Machine-learning estimates, not calculations

compound, space group, system, theory, result
HfSiO4, I41/amd, one Ti atom in place of a host Si atom paired with an extra K atom between lattice sites at nearest-neighbour distance, ML-HSE06, binding energy (positive if they attract) (Ti_Si(+1) + K_i(+1) → Ti_Si–K_i(+2)) 0.14 eV
4H-SiC, -, Cl on C's site next to Sc on Si's site, estimated HSE06, fixed-charge binding energy for Cl_C(+2) + Sc_Si(-1) → Cl_C–Sc_Si(+1) 1.81 eV